Properties predicted by machine learning for materials that may not exist:

At the ML-HSE06 + SOC level, a Ga0.5Al0.5Sb/Ga0.875Al0.125Sb heterostructure, (001) orientation, at the in-plane lattice constant of GaSb (remark: this method failed a lab check) shows a valence-band offset (Al0.5Ga0.5Sb minus Al0.125Ga0.875Sb) of -0.17 eV.

At the ML-HSE06 + SOC level, a CdTe0.8125S0.1875/Mg0.75Cd0.25Te heterostructure, (110) orientation, at the in-plane lattice constant of CdTe (remark: this method failed a lab check) shows a valence-band offset (CdS0.1875Te0.8125 minus Cd0.25Mg0.75Te) of 0.40 eV.

According to ML-HSE06 + SOC, a CdSe0.875S0.125/InSb0.125As0.875 heterostructure, (110) orientation, at the in-plane lattice constant of Zn0.4375Mg0.5625S (remark: this method failed a lab check) has a valence-band offset (CdS0.125Se0.875 minus InAs0.875Sb0.125) of -1.21 eV.

At the ML-HSE06 + SOC level, an InSb0.4375P0.5625/AlSb heterostructure, (001) orientation, at the in-plane lattice constant of In0.25Al0.75Sb (remark: this method failed a lab check) shows a valence-band offset (InP0.5625Sb0.4375 minus AlSb) of 0.04 eV.

According to ML-HSE06 + SOC, In0.875Al0.125As0.4375Sb0.5625/GaAs0.125Sb0.875 on AlSb(001) (remark: this method failed a lab check) has a valence-band offset (In0.875Al0.125As0.4375Sb0.5625 minus GaAs0.125Sb0.875) of -0.18 eV.

At the ML-HSE06 + SOC level, In0.25Ga0.75As0.75Sb0.25/In0.9375Al0.0625As0.5P0.5 on GaAs(001) (remark: this method failed a lab check) shows a valence-band offset (In0.25Ga0.75As0.75Sb0.25 minus In0.9375Al0.0625As0.5P0.5) of 0.48 eV.

At the ML-HSE06 + SOC level, an AlSb0.375As0.625/GaSb heterostructure, (001) orientation, at the in-plane lattice constant of InP (remark: this method failed a lab check) shows a valence-band offset (AlAs0.625Sb0.375 minus GaSb) of -0.98 eV.

At the ML-HSE06 + SOC level, an Al0.25In0.75P/Al0.75Ga0.25As0.875P0.125 heterostructure, (001) orientation, at the in-plane lattice constant of InP (remark: this method failed a lab check) shows a valence-band offset (In0.75Al0.25P minus Al0.75Ga0.25As0.875P0.125) of -0.25 eV.

According to ML-HSE06 + SOC, an Al0.9375In0.0625P/AlP0.1875As0.8125 heterostructure, (001) orientation, at the in-plane lattice constant of GaAs (remark: this method failed a lab check) has a valence-band offset (In0.0625Al0.9375P minus AlAs0.8125P0.1875) of -0.25 eV.

According to ML-HSE06 + SOC, a Ga0.0625In0.9375As/In0.25Al0.75As0.25Sb0.75 heterostructure, (001) orientation, at the in-plane lattice constant of In0.75Al0.25As (remark: this method failed a lab check) has a valence-band offset (In0.9375Ga0.0625As minus In0.25Al0.75As0.25Sb0.75) of -0.29 eV.

At the ML-HSE06 + SOC level, a Si/Ga0.8125In0.1875P heterostructure, (001) orientation, at the in-plane lattice constant of GaAs (remark: this method failed a lab check) shows a valence-band offset (Si minus In0.1875Ga0.8125P) of 0.22 eV.

According to ML-HSE06 + SOC, a Ga0.8125Al0.1875Sb/Al0.75In0.25As heterostructure, (001) orientation, at the in-plane lattice constant of In0.9375Ga0.0625P (remark: this method failed a lab check) has a valence-band offset (Al0.1875Ga0.8125Sb minus In0.25Al0.75As) of 1.19 eV.